Estimates, from a fitted model

Columns: ML-estimated melting temperature [kelvins]; ML-estimated total thermal conductivity [W m⁻¹ K⁻¹]; ML-estimated Youngs modulus [GPa]
NaRu(SO4)2 = 928, 3.30, 67
FeNi8 = 1670, 107, 224
La2Co17 = 1529, 16.7, 151
CuI2 = 649, 1.48, 22.9
I3Sn2BiO2 = 755, 0.70, 32.3
GaIr6 = 2207, 57, 446
RbBaF3 = 1299, 1.89, 44.8
HoBa2 = 1029, 5.1, 18.1
HfTl2HgS4 = 1064, 0.57, 38.9
Rb4Ba6GeBi4O16 = 1333, 0.73, 56
CaCo5 = 1469, 25.9, 140
Mo0.824Ga1.236S3 = 1358, 4.34, 69
Tb2CaRb6Br14 = 982, 0.478, 18.5
Ga2Li5 = 756, 31.7, 43.9
K8CeO6 = 1195, 2.02, 54
BeFeI2Br2 = 710, 1.30, 21.4
ZrSnAu2 = 1418, 21.3, 76
K3EuBr6 = 905, 0.99, 17.9
OBrN = 263, 2.28, 14.1
K2CrS4 = 850, 1.43, 20.1
CsHoGeS2Se2 = 1272, 0.90, 35.3
Li2GeMg4In6S16 = 1237, 1.72, 61
ErOI = 1727, 3.07, 61
ZnInAsS = 1425, 6.6, 76
Cs2Gd2Sb2Se9 = 1055, 0.61, 30.0
ZrH4 = 1079, 14.0, 126
SOF2 = 164, 1.44, 9.1
SeF4 = 250, 1.28, 17.9
Y3Al0.3Fe4.7O12 = 1887, 5.7, 193
Sc2ZrO5 = 2583, 6.5, 224
SrICl = 975, 0.84, 34.5
LuBr3 = 1227, 1.48, 24.0